Estimates from a network trained on simulations for known or invented materials (not first-principles results)

When FrCuPaS3 (Cmcm) is calculated with ML-r2SCAN+rVV10 shifted to the HSE06 gap, the long-wavelength index of refraction is 2.27.

When NiPoS₂ (#44) is calculated with ML-r2SCAN+rVV10 shifted to the HSE06 gap, the long-wavelength index of refraction is 3.91.

When Ta2NbGaN6 (P-1) is calculated with ML-r2SCAN shifted to the HSE06 gap, the long-wavelength index of refraction is 3.02.

When Bi8Te3Se9 (Cmmm) is calculated with ML-r2SCAN+rVV10 shifted to the HSE06 gap, the long-wavelength index of refraction is 4.51.

When sodium magnesium rhodium fluoride (Na₂MgRhF₇) (#119) is calculated with ML-r2SCAN shifted to the HSE06 gap, the long-wavelength index of refraction is 1.507.

We ran ML-r2SCAN shifted to the HSE06 gap+SOC on SrSb4S2O2F6 (P2) and found that its long-wavelength index of refraction is 2.08.

When Cs4IO5 (I4) is calculated with ML-r2SCAN shifted to the HSE06 gap, the long-wavelength index of refraction is 1.78.

We ran ML-r2SCAN+rVV10 shifted to the HSE06 gap on C₁₃H₉As₃O₆Cr₂ (#2) and found that its long-wavelength index of refraction is 2.06.

We ran ML-r2SCAN+rVV10 shifted to the HSE06 gap on SeBrCl (#14) and found that its long-wavelength index of refraction is 2.43.

We ran ML-r2SCAN+U shifted to the HSE06 gap on MnSO₂ (#1) and found that its long-wavelength index of refraction is 2.00.

When Th₂ScCPO₂ (#160) is calculated with ML-r2SCAN shifted to the HSE06 gap, the long-wavelength index of refraction is 3.07.

When lithium gallium silicide (LiGaSi) (#216) is calculated with ML-r2SCAN shifted to the HSE06 gap, the long-wavelength index of refraction is 3.97.

We ran ML-r2SCAN+U shifted to the HSE06 gap on calcium magnesium iron oxide (CaMg₁₄FeO₁₆) (#123) and found that its long-wavelength index of refraction is 1.74.

When TiSeO₄ (#31) is calculated with ML-r2SCAN+U shifted to the HSE06 gap, the long-wavelength index of refraction is 2.16.

When YInSeO (#187) is calculated with ML-r2SCAN+rVV10 shifted to the HSE06 gap, the long-wavelength index of refraction is 2.91.

We ran ML-r2SCAN+rVV10 shifted to the HSE06 gap on Tl₃InNb₄O₈F₈ (#1) and found that its long-wavelength index of refraction is 2.04.

We ran ML-r2SCAN shifted to the HSE06 gap on cadmium platinum oxide (Cd₂Pt₃O₈) (#12) and found that its long-wavelength index of refraction is 2.39.

When C₁₃H₁₄Mg₄O₅ (#2) is calculated with ML-r2SCAN+rVV10 shifted to the HSE06 gap, the long-wavelength index of refraction is 1.71.

When Mg₃Zn₂Ag₄Sn₂S₁₁ (#2) is calculated with ML-r2SCAN shifted to the HSE06 gap, the long-wavelength index of refraction is 2.34.

We ran ML-r2SCAN+U shifted to the HSE06 gap on InVO(SiO₄) (#2) and found that its long-wavelength index of refraction is 1.90.

When Ba2AgTaO6 (Fm-3m) is calculated with ML-r2SCAN shifted to the HSE06 gap, the long-wavelength index of refraction is 2.98.

We ran ML-r2SCAN+U shifted to the HSE06 gap on lanthanum cobalt oxide (La₃CoO₆) (#36) and found that its long-wavelength index of refraction is 2.01.

When Cs₃SrV₃Sn₂Cl₉F₆ (#164) is calculated with ML-r2SCAN+U shifted to the HSE06 gap, the long-wavelength index of refraction is 1.77.

When thallium lead cadmium bromide (TlPbCdBr₅) (#14) is calculated with ML-r2SCAN+rVV10 shifted to the HSE06 gap, the long-wavelength index of refraction is 2.08.

When O₂₆H₂₀N₂P₆ (#2) is calculated with ML-r2SCAN+rVV10 shifted to the HSE06 gap, the long-wavelength index of refraction is 1.531.

When H₂₄C₂₆S₃N₂O₃ (#4) is calculated with ML-r2SCAN+rVV10 shifted to the HSE06 gap, the long-wavelength index of refraction is 1.83.

When francium lead bismuth selenide (FrPbBiSe₃) (#11) is calculated with ML-r2SCAN shifted to the HSE06 gap+SOC, the long-wavelength index of refraction is 3.29.

When CsTi₄Ag₇Se₇S₅ (#2) is calculated with ML-r2SCAN shifted to the HSE06 gap, the long-wavelength index of refraction is 2.88.

When K2AuBr5 (I4mm) is calculated with ML-r2SCAN+rVV10 shifted to the HSE06 gap, the long-wavelength index of refraction is 2.64.

When cesium sodium iron oxide (CsNa₂FeO₂) (#139) is calculated with ML-r2SCAN shifted to the HSE06 gap, the long-wavelength index of refraction is 1.93.

When NaTeFeO₆ (#163) is calculated with ML-r2SCAN shifted to the HSE06 gap+SOC, the long-wavelength index of refraction is 2.18.

When RbRhTe2 (P-3m1) is calculated with ML-r2SCAN+rVV10 shifted to the HSE06 gap, the long-wavelength index of refraction is 3.55.